Approximate values from a learned model (not calculations):

Calculations on an In(Li) center in tetragonal LiIn5Se8 (P-42m) with ML-r2SCAN+rVV10 with HSE06 band edges (remark: further charges may be stable) yield a trap level E_t − E_v (+/0) of 1.64 eV. Calculations on an Ag(Zn) center in orthorhombic AgZnGaTe3 (C2221) with ML-HSE (remark: further charges may be stable) yield a trap level E_t − E_v (+/0) of 0.01 eV.